Estimates, from a fitted model

Columns: ML-estimated energy gap [electron-volts]; ML-estimated high-frequency dielectric constant; ML-estimated melting point [kelvins]
ZrNaCu3Se4 = 2.0, 6.0, 1235
Sc9NbGa3PO23 = 4.7, 3.9, 2009
Eu(CrO2)2 (space group P21/c) = 1.9, 5.0, 2085
Cd$_{0.98}$Ag$_{2}$Hg$_{0.02}$P$_{2}$S$_{6}$ = 2.5, 6.0, 940
CrCs$_{4}$Br$_{6}$ = 2.6, 2.8, 860
K2CdSn2Te1.2Se4.8 = 1.8, 5.8, 871
AlInSb$_{2}$ = 1.1, 12, 953
Lu0.55Yb0.45VO4 = 3.6, 3.9, 2075
Cd$_{3}$Al$_{5}$TiNa$_{3}$O$_{14}$ = 3.8, 3.2, 1545
Eu$_{2}$S$_{2}$Se = 1.4, 7.6, 1724
beryllium phosphide (Be$_{3}$P$_{2}$) = 1.6, 8, 1981
BiMn$_{0.75}$Cu$_{0.25}$S$_{2}$Cl = 1.3, 8, 1002
CoInLa$_{3}$Te$_{7}$ = 0.55, 9, 1377
RbHgAs = 0.17, 10, 825
Sr$_{0.2}$La$_{0.8}$RhO$_{3}$ = 1.4, 7.1, 1856
KCoO (space group I4/mmm) = 1.2, 4.4, 1225
Ge0.99V0.01O2 = 4.5, 3.5, 1433
N$_{2}$Ni = 1.5, 10, 1238
NbMnC$_{2}$SeN$_{6}$ = 2.3, 5.0, 950
Li$_{0.01}$Rb$_{1.99}$SnCl$_{6}$ = 4.4, 2.7, 803
Zn$_{0.99}$Cd$_{0.01}$Te = 2.3, 7.3, 1499
EuCdSnTe₄ = 1.2, 10, 1015
Al2Si0.4Ge0.6O5 = 7.5, 2.8, 1921
BaZr$_{0.16}$Ge$_{0.84}$O$_{3}$ = 4.8, 3.2, 1808